Calculated results with some random noise added

Formula; System; Method; Remark; Result
4H-SiC; Ga at a Si site beside B on the C site; approximate HSE06; "B_C–Ga_Si(+4) can rearrange into a lower defect; B_C–Ga_Si(+4) may not be converged; at or just beyond a band edge in HSE06"; transition level above valence band (+4/0) -0.01 eV
baddeleyite-type HfO2; C in place of one O atom next to Lu replacing a Hf atom; approximate HSE06; -; +3/+2 level relative to the VBM 2.16 eV
wurtzite AlN; Ti_Al-H_i complex; approximate HSE06; -; transition level above valence band (+2/0) 2.48 eV